1. K2CoF4 [I4/mmm]: ML-r2SCAN largest gap in the phonon spectrum 0 cm^-1
2. trigonal Re₂C [P3̄1m]: ML-r2SCAN largest gap in the phonon spectrum 296 cm^-1
3. orthorhombic LaScGa₁₄N₁₆ [Aem2]: ML-r2SCAN largest gap in the phonon spectrum 50 cm^-1
4. monoclinic VZn₂(O₂)(PO₄)₂ [C2/c]: ML-r2SCAN largest gap in the phonon spectrum 200 cm^-1
5. orthorhombic KAlF₄ [Pnma]: ML-r2SCAN largest gap in the phonon spectrum 26 cm^-1
6. orthorhombic Na₂Hg₃S₄ [Pbca]: ML-r²SCAN+rVV10 largest gap in the phonon spectrum 51 cm^-1
7. tetragonal LaMn₂B₂C [I4/mmm]: ML-r2SCAN largest gap in the phonon spectrum 252 cm^-1
8. monoclinic Sn₃Nb₅O₁₅ [Cm]: ML-r2SCAN largest gap in the phonon spectrum 16 cm^-1